Rough figures, taken from calculations and perturbed at random.

Within approximate r²SCAN, the shift of the band offsets (GaP less Si) for the GaP/Si(001) heterojunction with Sn replacing an interfacial Si atom (1.69×10¹⁴ per cm²) comes to about 0.03 eV.
As for the Fe-on-Al or Fe-on-Ga substitutional defect at the interface of AlN on (0001) GaN (2.85×10¹⁴ per cm²), the shift of the band offsets (AlN less GaN) with approximate HSE comes out at about -0.06 eV.
If approximate HSE is used for Sn in place of Ge or Si at the interface of Si0.5Ge0.5 on Ge(001) (1.55×10¹⁴ per cm²) (remark: the alloy is an ordered stand-in), the resulting shift of the band offsets (Si0.5Ge0.5 less Ge) is about 0.01 eV.
When tin substituted for germanium or silicon at the interface of Si<sub>0.5</sub>Ge<sub>0.5</sub> grown on Si(110) (1.19×10¹⁴ per cm²) (remark: the alloy is an ordered stand-in) is treated with approximate HSE, the shift of the band offsets (Si0.5Ge0.5 less Si) is 0.0 eV.
The table lists the approximate HSE shift of the band offsets (Si0.75Ge0.25 less Si) for lead substituted for germanium or silicon at the interface of Si<sub>0.75</sub>Ge<sub>0.25</sub> grown on Si(001) (1.69×10¹⁴ per cm²) (remark: the alloy is an ordered stand-in) as 0.0 eV.
Estimated shift of the band offsets (In0.5Al0.5As less InP) for the Sc-on-Al or Sc-on-In substitutional defect at the interface of In<sub>0.5</sub>Al<sub>0.5</sub>As on (001) InP (1.43×10¹⁴ per cm²) (approximate r²SCAN): 0.0 eV.
Question: For the Al-on-Ga or Al-on-In substitutional defect at the interface of In<sub>0.5</sub>Ga<sub>0.5</sub>As on (001) InP (1.43×10¹⁴ per cm²), what is the shift of the band offsets (In0.5Ga0.5As less InP) in approximate HSE? Answer: 0.0 eV.
In the approximate HSE description of the In-on-Al or In-on-Ga substitutional defect at the interface of Al<sub>0.5</sub>Ga<sub>0.5</sub>As on (001) GaAs (1.56×10¹⁴ per cm²), the shift of the band offsets (Al0.5Ga0.5As less GaAs) is 0.00 eV.
Our approximate HSE estimate of the shift of the band offsets (In0.25Ga0.75N less GaN) for Cl as an interstitial at the interface of In0.25Ga0.75N on GaN(0001) (2.85×10¹⁴ per cm²) is about 1.0 eV.
Method: approximate r²SCAN; property: shift of the band offsets (InAs less GaSb); structure: interfacial Ga-site Al in the InAs/GaSb(001) heterostructure (0.66×10¹⁴ per cm²); value: 0.0 eV.
Checked the approximate r²SCAN shift of the band offsets (GaP less Si) for the GaP/Si(001) heterojunction with Sn replacing an interfacial Si atom (0.84×10¹⁴ per cm²) and got about 0.02 eV.
Within the approximate HSE approximation, the shift of the band offsets (Al0.25Ga0.75As less GaAs) for Fe in place of Al or Ga at the interface of Al0.25Ga0.75As on GaAs(001) (1.56×10¹⁴ per cm²) takes the value about 0.0 eV.
For the Mn-on-Ga or Mn-on-In substitutional defect at the interface of In<sub>0.25</sub>Ga<sub>0.75</sub>N on (0001) GaN (2.85×10¹⁴ per cm²) (remark: a nearly equal site gives another shift), the shift of the band offsets (In0.25Ga0.75N less GaN) at the approximate r²SCAN level of theory is 0.12 eV.
The shift of the band offsets (In0.25Ga0.75N less GaN) for interfacial N-site P in the In<sub>0.25</sub>Ga<sub>0.75</sub>N/GaN(0001) heterostructure (2.85×10¹⁴ per cm²), according to approximate r²SCAN, is -0.13 eV.
With approximate r²SCAN, the shift of the band offsets (Si0.75Ge0.25 less Si) for carbon substituted for germanium or silicon at the interface of Si<sub>0.75</sub>Ge<sub>0.25</sub> grown on Si(110) (0.6×10¹⁴ per cm²) (remark: the alloy is an ordered stand-in) is -0.02 eV.
For interstitial oxygen at the interface of Si<sub>0.5</sub>Ge<sub>0.5</sub> grown on (111)-oriented silicon (1.95×10¹⁴ per cm²) (remark: the alloy is an ordered stand-in), we find the approximate HSE shift of the band offsets (Si0.5Ge0.5 less Si) to be -0.02 eV.
